Surrogate-model predictions

crystal & functional & remark & result \\
\hline
bcc Cs(110)/hexagonal Mg(0001) & surrogate r²SCAN+rVV10 & - & ideal work of separation (W_sep) 0.47 J/m2 \\
cubic Rb₂S(111)/cubic PbF₂(111) & surrogate r²SCAN+rVV10 & - & ideal work of separation (W_sep) 0.32 J/m2 \\
TaN-ended TaN(112̄1) (ε-TaN type) with an Ir(001) overlayer & surrogate r²SCAN+rVV10 & this method has passed no lab check, and failed one on pairs that react & separation work 4.34 J/m2 \\
Pnma Ni3B(010) on P-31c Ti6O(0001) & surrogate r²SCAN+rVV10 & - & ideal work of separation (W_sep) 5.72 J/m2 \\
tetragonal SnO₂(110)/monoclinic BiVO₄(010) & surrogate r²SCAN+rVV10 & - & ideal work of separation (W_sep) 1.26 J/m2 \\
Chevrel-phase Mo₃Te₄(101̄1)/zinc-blende BN(100) & surrogate r²SCAN+rVV10 & this method failed a lab check: work of separation & ideal work of separation (W_sep) 0.73 J/m2 \\
cubic Nb₃Sn(100)/FeB-type ZrGe(110) & surrogate r²SCAN+rVV10 & - & ideal work of separation (W_sep) 3.53 J/m2 \\
P63/mmc Tb(0001) on I-42m V3S(110) & surrogate r²SCAN+rVV10 & - & ideal work of separation (W_sep) 2.98 J/m2 \\
P-3m1 SiTe2(10-10) on Pnma YF3(101) & surrogate r²SCAN+rVV10 & this method failed a lab check: work of separation & ideal work of separation (W_sep) 0.21 J/m2 \\
R3m InSe(0001) on Cmcm TlI(111) & surrogate r²SCAN+rVV10 & - & ideal work of separation (W_sep) 0.22 J/m2 \\
cubic PbS(100)/cubic ZrO₂(111) & surrogate r²SCAN+rVV10 & - & ideal work of separation (W_sep) 0.57 J/m2 \\
cubic K₂PdCl₆(100)/tetragonal PbF₄(001) & surrogate r²SCAN+rVV10 & - & ideal work of separation (W_sep) 0.23 J/m2 \\
P-3m1 PtSe2(0001) on Pnma NdGaO3(110) & surrogate r²SCAN+rVV10 & this method failed a lab check: work of separation & ideal work of separation (W_sep) 0.46 J/m2 \\
orthorhombic Y₃Ge₄(001)/hexagonal Ru(101̄0) & surrogate r²SCAN+rVV10 & - & ideal work of separation (W_sep) 3.54 J/m2 \\
face-centered cubic Au(110)/hexagonal BaAgSb(101̄0) & surrogate r²SCAN+rVV10 & this method failed a lab check: work of separation & ideal work of separation (W_sep) 1.61 J/m2 \\
NaCl-type ThP(100)/cubic MgAg(100) & surrogate r²SCAN+rVV10 & - & ideal work of separation (W_sep) 1.45 J/m2 \\
rhombohedral ZnPtF₆(011̄2)/cubic antiperovskite K₃OI(110) & surrogate r²SCAN+rVV10 & - & ideal work of separation (W_sep) 0.94 J/m2 \\
body-centered cubic K(100)/triclinic HfZrO₄(001) [baddeleyite (001)] & surrogate r²SCAN+rVV10 & this method failed a lab check: work of separation & ideal work of separation (W_sep) 0.66 J/m2 \\
CsCl-type TiRe(111)/rhombohedral KBrO₃(112̄0) & surrogate r²SCAN+rVV10 & this method failed a lab check: work of separation & ideal work of separation (W_sep) 5.51 J/m2 \\
B2 LiTl(110)/cubic Co₂MnGa(100) & surrogate r²SCAN+rVV10 & - & ideal work of separation (W_sep) 2.36 J/m2 \\
CsCl-type YAg(100)/cubic Laves phase MgCu₂(100) & surrogate r²SCAN+rVV10 & - & ideal work of separation (W_sep) 2.82 J/m2 \\
face-centered cubic Au(110)/orthorhombic YGe(111) & surrogate r²SCAN+rVV10 & - & ideal work of separation (W_sep) 2.39 J/m2 \\
tetragonal PtS(100)/tetragonal KN₃(100) & surrogate r²SCAN+rVV10 & - & ideal work of separation (W_sep) 0.6 J/m2 \\
orthorhombic CaAg(010)/cubic Mg₂Sn(111) & surrogate r²SCAN+rVV10 & this method failed a lab check: work of separation & ideal work of separation (W_sep) 1.1 J/m2 \\
B1 NdTe(100)/tetragonal BaS₃(001) & surrogate r²SCAN+rVV10 & this method failed a lab check: work of separation & ideal work of separation (W_sep) 1.13 J/m2 \\
D8m W₅Si₃(100)/γ-Ni(100) & surrogate r²SCAN+rVV10 & - & ideal work of separation (W_sep) 3.39 J/m2 \\
orthorhombic NiSi(111)/orthorhombic Pt₃Ge₂(100) & surrogate r²SCAN+rVV10 & - & ideal work of separation (W_sep) 3.5 J/m2 \\
hexagonal K₃Sb(101̄0)/cubic InAs(110) & surrogate r²SCAN+rVV10 & - & ideal work of separation (W_sep) 0.52 J/m2 \\
tetragonal WSi₂(101)/tetragonal BaTiO₃(110) & surrogate r²SCAN+rVV10 & this method failed a lab check: work of separation & ideal work of separation (W_sep) 1.61 J/m2 \\
face-centered cubic Ac(111)/hexagonal BeO(101̄0) & surrogate r²SCAN+rVV10 & this method failed a lab check: work of separation & ideal work of separation (W_sep) 0.87 J/m2 \\
tetragonal MoSi₂(001)/cubic TaC(100) & surrogate r²SCAN+rVV10 & - & ideal work of separation (W_sep) 3.52 J/m2 \\
anti-ThCr2Si2-type Gd₂BiO₂(001)/hexagonal VB₂(101̄2) & surrogate r²SCAN+rVV10 & - & ideal work of separation (W_sep) 2.95 J/m2 \\